Surrogate-model predictions

ML-estimated r²SCAN+rVV10 predicts that NbGa3(101) on an Ag2O(100) substrate (remark: this method failed a lab check: work of separation) has an ideal work of separation of 3.4 J/m².

ML-estimated r²SCAN+rVV10 predicts that C2/m CuAl(001) on Fm-3m HoTe(100) has an ideal work of separation of 1.69 J/m².

ML-estimated r²SCAN+rVV10 predicts that CoF2(110) on a Na4OI2(001) substrate has an ideal work of separation of 0.46 J/m².

ML-estimated r²SCAN+rVV10 predicts that P42/mnm IrO2(110) on Fm-3m HfC(100) has an ideal work of separation of 3.28 J/m².

ML-estimated r²SCAN+rVV10 predicts that AlGaN2(110) [wurtzite (10-10)] on a RbAlF4(100) substrate has an ideal work of separation of 1.31 J/m².

ML-estimated r²SCAN+rVV10 predicts that BaNbO3(110) on a ThOTe(001) substrate (remark: this method failed a lab check: work of separation) has an ideal work of separation of 0.54 J/m².

ML-estimated r²SCAN+rVV10 predicts that Ru(10-10) on a TiO(201) substrate has an ideal work of separation of 4.13 J/m².

ML-estimated r²SCAN+rVV10 gives the Sr(001)–GaPO4(01−12) interface (remark: this method failed a lab check: a work of adhesion's change between two substrates) an ideal work of separation of 2.19 J/m².

ML-estimated r²SCAN+rVV10 gives Ir2P(100) on an YCo5(10-10) substrate an ideal work of separation of 4.9 J/m².

ML-estimated r²SCAN+rVV10 gives CoAl(100) on a HgCdTe2(001) [zincblende (100)] substrate (remark: this method failed a lab check: work of separation) an ideal work of separation of 2.81 J/m².

ML-estimated r²SCAN+rVV10 gives CoSi2(111) on a CdZnTe2(112) [zincblende (110)] substrate (remark: this method failed a lab check: work of separation) an ideal work of separation of 0.67 J/m².

ML-estimated r²SCAN+rVV10 predicts that PaIr3(100) on a LaGa2(10-12) substrate has an ideal work of separation of 3.76 J/m².

ML-estimated r²SCAN+rVV10 predicts that P63/mmc Ti2AlC(0001) on Fd-3m SrPd2(100) has an ideal work of separation of 3.26 J/m².

ML-estimated r²SCAN+rVV10 predicts that P-6m2 ZrTe(10-10) on Pnma BaCu2S2(001) (remark: this method failed a lab check: work of separation) has an ideal work of separation of 0.6 J/m².

ML-estimated r²SCAN+rVV10 gives KO(010) on an Y2SiO5(10-1) substrate an ideal work of separation of 1.12 J/m².

ML-estimated r²SCAN+rVV10 predicts that R-3m PdCoO2(0001) on P-3m1 MgAl2C2(0001) (remark: this method failed a lab check: work of separation) has an ideal work of separation of 3.91 J/m².

ML-estimated r²SCAN+rVV10 predicts that Al(111) on a BaAgP(10-10) substrate (remark: this method failed a lab check: work of separation) has an ideal work of separation of 0.91 J/m².

ML-estimated r²SCAN+rVV10 gives SnO2(101) on a hexagonal MoS2(0001) substrate an ideal work of separation of 0.42 J/m².

ML-estimated r²SCAN+rVV10 predicts that Cu3TaSe4(100) on a Co3O4(100) substrate has an ideal work of separation of 1.37 J/m².

ML-estimated r²SCAN+rVV10 predicts that Pm-3m HfIr3(110) on Cmcm Fe3Al2Si4(021) has an ideal work of separation of 5 J/m².

ML-estimated r²SCAN+rVV10 predicts that ZrW2(100) on a HfC(100) substrate has an ideal work of separation of 3.82 J/m².

ML-estimated r²SCAN+rVV10 gives PtAl(111) on a NdB6(111) substrate an ideal work of separation of 2.42 J/m².

ML-estimated r²SCAN+rVV10 gives Fd-3m CoAl2O4(100) on F-43m TiNiSn(100) an ideal work of separation of 2.59 J/m².

ML-estimated r²SCAN+rVV10 gives TiAl(110) on a LiCl(100) substrate (remark: this method failed a lab check: work of separation) an ideal work of separation of 0.43 J/m².